Surrogate-model predictions for known or invented materials (not simulated directly)

Calculations on F substituting for Te in cadmium zinc telluride (CdZnTe2) (P-4m2) (growth conditions giving the lowest defect formation energy) with ML-r²SCAN+rVV10 with HSE06 band edges (remark: further charges may be stable) yield a defect formation energy of the -1 charge state for EF at the valence band edge of 2.72 eV.
With ML-r²SCAN+rVV10 with HSE06 band edges, we obtain for Ce substituting for In in indium aluminum antimonide (InAl3Sb4) (P-43m) (growth conditions giving the lowest defect formation energy) (remark: further charges may be stable) a defect formation energy of the -1 charge state for EF at the valence band edge of 4.09 eV.
Calculations on Fe substituting for Ga in gallium aluminum phosphide (GaAl3P4) (P-43m) (growth conditions giving the lowest defect formation energy) with ML-r²SCAN with HSE06 band edges (remark: further charges may be stable) yield a defect formation energy of the -1 charge state for EF at the valence band edge of 2.72 eV.
With ML-r²SCAN with HSE06 band edges, we obtain for Cl substituting for O in X1-yttrium oxyorthosilicate (growth conditions giving the lowest defect formation energy) (remark: further charges may be stable) a defect formation energy of the -1 charge state for EF at the valence band edge of 8.39 eV.
With ML-r²SCAN with HSE06 band edges, we obtain for Y substituting for Ti in titanium tin oxide (TiSnO4) (Cm) (growth conditions giving the lowest defect formation energy) (remark: further charges may be stable) a defect formation energy of the -1 charge state for EF at the valence band edge of 3.32 eV.
Calculations on a Mg monovacancy in magnesium cadmium selenide (Mg2CdSe3) (Cc) (growth conditions giving the lowest defect formation energy) with ML-r²SCAN+rVV10 with HSE06 band edges (remark: further charges may be stable) yield a defect formation energy of the -1 charge state for EF at the valence band edge of 3.31 eV.
Calculations on an As monovacancy in CdBeGe2As4 (I-4) (growth conditions giving the lowest defect formation energy) with ML-r²SCAN with HSE06 band edges (remark: further charges may be stable) yield a defect formation energy of the -1 charge state for EF at the valence band edge of 2.04 eV.
Calculations on Ni on Cu's site in AgCu2PS4 (Pmn21) (in the growth that favours it most) with ML-r²SCAN with HSE06 band edges (remark: further charges may be stable) yield a defect formation energy of the -1 charge state for EF at the valence band edge of 2.46 eV.
Calculations on Li substituting for Hg in mercury zinc sulfide (HgZnS2) (Pmn21) (growth conditions giving the lowest defect formation energy) with ML-r²SCAN with HSE06 band edges (remark: further charges may be stable) yield a defect formation energy of the -1 charge state for EF at the valence band edge of 0.75 eV.
Calculations on As on Si's site in SiS2 (P21/c) (in the growth that favours it most) with ML-r²SCAN+rVV10 with HSE06 band edges (remark: further charges may be stable) yield a defect formation energy of the -1 charge state for EF at the valence band edge of 3.27 eV.
With ML-r²SCAN with HSE06 band edges, we obtain for Cr substituting for Ga in calcium gallium phosphide (Ca3Ga2P4) (C2/c) (growth conditions giving the lowest defect formation energy) (remark: further charges may be stable) a defect formation energy of the -1 charge state for EF at the valence band edge of 1.36 eV.
With ML-r²SCAN+rVV10 with HSE06 band edges, we obtain for As substituting for S in Cd2ZnSe2S (Cmc21) (growth conditions giving the lowest defect formation energy) (remark: further charges may be stable) a defect formation energy of the -1 charge state for EF at the valence band edge of 1.84 eV.
Calculations on N substituting for O in strontium zirconium titanium oxide (Sr2ZrTiO6) (Fm-3m) (growth conditions giving the lowest defect formation energy) with ML-r²SCAN with HSE06 band edges (remark: further charges may be stable) yield a defect formation energy of the -1 charge state for EF at the valence band edge of 3.89 eV.
Calculations on antisite Mg on the Zn sublattice in magnesium zinc sulfide (MgZn2S3) (Cc) (growth conditions giving the lowest defect formation energy) with ML-r²SCAN with HSE06 band edges (remark: further charges may be stable) yield a defect formation energy of the -1 charge state for EF at the valence band edge of 4.43 eV.
With ML-r²SCAN+rVV10 with HSE06 band edges, we obtain for antisite N on the Se sublattice in AgGa3N2Se2 (P-4m2) (growth conditions giving the lowest defect formation energy) (remark: further charges may be stable) a defect formation energy of the -1 charge state for EF at the valence band edge of 3.17 eV.
Calculations on interstitial Al in ZnAl2S4 (I-4) (in the growth that favours it most) with ML-r²SCAN+rVV10 with HSE06 band edges (remark: further charges may be stable) yield a defect formation energy of the -1 charge state for EF at the valence band edge of 8.09 eV.
With ML-r²SCAN+rVV10 with HSE06 band edges, we obtain for N substituting for S in LaInGeS4 (P21) (growth conditions giving the lowest defect formation energy) (remark: further charges may be stable) a defect formation energy of the -1 charge state for EF at the valence band edge of 2.85 eV.
With ML-r²SCAN with HSE06 band edges, we obtain for O substituting for N in CaMg3SiN4 (I41/a) (growth conditions giving the lowest defect formation energy) (remark: further charges may be stable) a defect formation energy of the -1 charge state for EF at the valence band edge of 5.36 eV.
With ML-r²SCAN with HSE06 band edges, we obtain for the O self-interstitial in CdZn3CrON4 (P1) (growth conditions giving the lowest defect formation energy) (remark: further charges may be stable) a defect formation energy of the -1 charge state for EF at the valence band edge of 4.84 eV.
With ML-r²SCAN+rVV10 with HSE06 band edges, we obtain for N substituting for S in Pt2SeS3 (P3m1) (growth conditions giving the lowest defect formation energy) (remark: further charges may be stable) a defect formation energy of the -1 charge state for EF at the valence band edge of 4.23 eV.
Calculations on Al on Si's site in Be2GeSiP4 (I-4) (in the growth that favours it most) with ML-r²SCAN with HSE06 band edges (remark: further charges may be stable) yield a defect formation energy of the -1 charge state for EF at the valence band edge of 1.11 eV.
Calculations on F on O's site in LiNb3O8 (Cmcm) (in the growth that favours it most) with ML-r²SCAN with HSE06 band edges (remark: further charges may be stable) yield a defect formation energy of the -1 charge state for EF at the valence band edge of 5.46 eV.
With ML-r²SCAN+rVV10 with HSE06 band edges, we obtain for Se on Al's site in Al2TeSe2 (P1) (in the growth that favours it most) (remark: further charges may be stable) a defect formation energy of the -1 charge state for EF at the valence band edge of 3.57 eV.
Calculations on F substituting for S in copper tin tungsten sulfide (Cu6SnWS8) (F-43m) (growth conditions giving the lowest defect formation energy) with ML-r²SCAN with HSE06 band edges (remark: further charges may be stable) yield a defect formation energy of the -1 charge state for EF at the valence band edge of 2.83 eV.
Calculations on Mn substituting for Sc in scandium aluminum carbide (ScAl3C3) (P63/mmc) (growth conditions giving the lowest defect formation energy) with ML-r²SCAN with HSE06 band edges (remark: further charges may be stable) yield a defect formation energy of the -1 charge state for EF at the valence band edge of 1.58 eV.
With ML-r²SCAN with HSE06 band edges, we obtain for interstitial H in lutetium tungsten oxide (Lu2WO6) (P2/c) (growth conditions giving the lowest defect formation energy) (remark: further charges may be stable) a defect formation energy of the -1 charge state for EF at the valence band edge of 5.95 eV.
Calculations on Nb substituting for Zr in CaZr2TeO8 (Cmmm) (growth conditions giving the lowest defect formation energy) with ML-r²SCAN with HSE06 band edges (remark: further charges may be stable) yield a defect formation energy of the -1 charge state for EF at the valence band edge of 4.98 eV.
Calculations on Cl substituting for O in yttrium copper oxide (YCuO2) (P63/mmc) (growth conditions giving the lowest defect formation energy) with ML-r²SCAN with HSE06 band edges (remark: further charges may be stable) yield a defect formation energy of the -1 charge state for EF at the valence band edge of 5.73 eV.
Calculations on Au substituting for Cd in cadmium(II) telluride (P6422) (growth conditions giving the lowest defect formation energy) with ML-r²SCAN+rVV10 with HSE06 band edges (remark: further charges may be stable) yield a defect formation energy of the -1 charge state for EF at the valence band edge of 1.00 eV.
Calculations on Pt on As's site in ZnAs (Pbca) (in the growth that favours it most) with ML-r²SCAN with HSE06 band edges (remark: further charges may be stable) yield a defect formation energy of the -1 charge state for EF at the valence band edge of 2.19 eV.
Calculations on antisite Li on the Zn sublattice in lithium zinc tin sulfide (Li2ZnSnS4) (Pmn21) (growth conditions giving the lowest defect formation energy) with ML-r²SCAN with HSE06 band edges (remark: further charges may be stable) yield a defect formation energy of the -1 charge state for EF at the valence band edge of 1.96 eV.
With ML-r²SCAN with HSE06 band edges, we obtain for N substituting for Se in calcium selenogallate (Fddd) (growth conditions giving the lowest defect formation energy) (remark: further charges may be stable) a defect formation energy of the -1 charge state for EF at the valence band edge of 3.59 eV.